Surrogate-model predictions for known or invented materials.

Cs2PbI3Cl (Immm) was studied in ML-hybrid DFT (HSE06), where its estimated electronic band gap equals 2.52 eV.

Within ML-hybrid DFT (HSE06), chromium platinum arsenide (CrPtAs$_2$) (No. 58) is found to have an estimated electronic band gap of 0.00 eV.

Within ML-DD-RSH-CAM with spin-orbit coupling, rubidium silver antimonide (Rb$_3$Ag$_3$Sb$_2$) (No. 166) is found to have an estimated electronic band gap of 2.00 eV.

Within ML-hybrid DFT (HSE06), InCs$_2$HCl$_6$ (No. 8) is found to have an estimated electronic band gap of 4.69 eV.

Within ML-hybrid DFT (HSE06), intermetallic MnIn$_3$Ga$_8$Rh (No. 47) is found to have an estimated electronic band gap of 0.00 eV.

intermetallic TiMnRhGa (No. 119) was studied in ML-hybrid DFT (HSE06), where its estimated electronic band gap equals 0.00 eV.

palladium aluminum silicide (Pd$_8$AlSi$_2$) (No. 66) was studied in ML-hybrid DFT (HSE06), where its estimated electronic band gap equals 0.00 eV.

Within ML-hybrid DFT (HSE06), K2Na4PI3 (P-3m1) is found to have an estimated electronic band gap of 1.95 eV.

Within ML-hybrid DFT (HSE06), CaAsF$_6$ (No. 2) is found to have an estimated electronic band gap of 3.28 eV.

RbLiPuS3 (Pmmm) was studied in ML-hybrid DFT (HSE06), where its estimated electronic band gap equals 1.46 eV.

Within ML-hybrid DFT (HSE06), A-site ordered spinel Cr$_4$GaLiO$_8$ is found to have an estimated electronic band gap of 4.51 eV.

Within ML-evGW0, calcium scandium niobium oxide (Ca$_2$ScNbO$_6$) (No. 225) is found to have an estimated electronic band gap of 5.15 eV.